Estimates from a network trained on simulations:

Calculations on the (101) surface of YScIr2Ge4 (Immm) with ML-r2SCAN meta-GGA yield an adsorption energy of F by r2SCAN of -2.13 eV.

Calculations on amorphous Si64C36 at 2.202 g/cm³ with ML-r2SCAN+rVV10 (remark: a learned potential made the glass) yield a formation energy of 0.36 eV/atom.

With ML-r2SCAN+rVV10, we obtain for silver-silicon-tellurium-sulfur glass (20 at.% Ag, 22 at.% Si, 17 at.% Te and 41 at.% S) (remark: a learned potential made the glass) a formation energy of -0.31 eV/atom.

With ML-r2SCAN meta-GGA, we obtain for OsTe2 (Pa-3) a shear modulus of 98 GPa.

With ML-RPBE, we obtain for the (01-12) surface of Ca3Ir2Zn (R-3c) an adsorption energy of H by RPBE of -0.67 eV.

With ML-r2SCAN+U+rVV10, we obtain for U3Al21Cu7O43 (C2/m) a shear modulus of 88 GPa.

Calculations on ZrAuAg (P63mc) with ML-r2SCAN meta-GGA yield a plasma frequency of 2.89 eV.

Calculations on Ti19.8Bi6.6Al4.9Ta3.5O65.3 glass with ML-r2SCAN meta-GGA (remark: a learned potential made the glass) yield a static dielectric constant of 25.7.